compound & space group & functional & estimated direct gap Eg^dir [eV] \\
\hline
PuAlO₅ & C2/c & ML-r2SCAN+U & 1.64 \\
ordered Cs₀.₅Rb₁.₅Se & Pmc2₁ & ML-r2SCAN+rVV10 & 2.34 \\
Na₂MnCrO₇C & Cmmm & ML-r2SCAN+U & 1.48 \\
Sc2O2(SO4) & I41/acd & ML-r2SCAN+rVV10 & 4.48 \\
Al₄MgLi₂Te₈ & P4̄ & ML-r2SCAN+rVV10 & 2.53 \\
CaGeO₂ & C2/m & ML-HSE06 & 2.29 \\
Fe5Bi3O12 & P-3c1 & ML-HSE06 & 3.06 \\
OsSi₄P₄ & P1 & ML-r2SCAN+rVV10 & 1.89 \\
YReO₇C & Pca2₁ & ML-HSE06 & 5.04 \\
C₂H₈CuMoSc₂O₄ & P2₁/c & ML-r2SCAN+rVV10 & 1.59 \\
CdMg₂Rb₃F₉ & P3̄m1 & ML-r2SCAN & 6.45 \\
SnAl₂Sr₃O₈ & P3̄m1 & ML-r2SCAN & 3.82 \\
CaTlRbF₄ & I4mm & ML-HSE06 & 5.63 \\
Zn₄CaGe₃Se₃Cl₁₀ & R3̄m & ML-r2SCAN+rVV10 & 2.47 \\
Lu₆H₅CNO₃ & C2/c & ML-HSE06 & 2.32 \\
ZnLaNaO₃ & C222₁ & ML-r2SCAN+rVV10 & 3.01 \\